Predictions of a model fitted to DFT for known or invented materials (not first-principles results)

With ML-r2SCAN, we obtain for the (100) surface of KBaCeSbO6 in F-43m a valence band maximum below the vacuum level of 4.42 eV.
With ML-r²SCAN+rVV10, we obtain for the (100) surface of InSnTaO6 in P42nm a valence band maximum below the vacuum level of 7.84 eV.
With ML-r2SCAN, we obtain for the (010) surface of Ga2CrGeC4 in Pmn21 a valence band maximum below the vacuum level of 4.85 eV.
With ML-r²SCAN+rVV10, we obtain for a (001)-oriented surface of monoclinic BiIn2GaS6 in P21/m, #11 a valence band maximum below the vacuum level of 6.13 eV.